Within ML-r2SCAN, La6Ni2Cu [Immm] is found to have an unscreened plasma frequency of 1.97 eV.
Sc6Ni13Al4 [Im-3m] was studied in ML-r2SCAN, where its unscreened plasma frequency equals 2.44 eV.
Within ML-r2SCAN, MgInTi4 [Immm] is found to have an unscreened plasma frequency of 1.96 eV.
Within ML-r2SCAN, Sr3Y7Pd4 [C2/m] is found to have an unscreened plasma frequency of 1.78 eV.
Within ML-r2SCAN, TiMnRhPt [F-43m] is found to have an unscreened plasma frequency of 4.58 eV.
Ca2HfPt7P3 [I-4m2] was studied in ML-r2SCAN, where its r2SCAN plasma frequency equals 2.67 eV.
Cr4AlB5 [Cmcm] was studied in ML-r2SCAN, where its r2SCAN plasma frequency equals 2.21 eV.
Within ML-r2SCAN, CrNiRhIr [Pmm2] is found to have an unscreened plasma frequency of 4.89 eV.